Surrogate-model predictions

When a Li atom at an interstitial site beside C replacing an O atom in rutile TiO2 is calculated with ML-predicted HSE06, the binding energy (positive if they attract) (C_O(+4) + Li_i(+1) → C_O–Li_i(+5)) is 0.07 eV.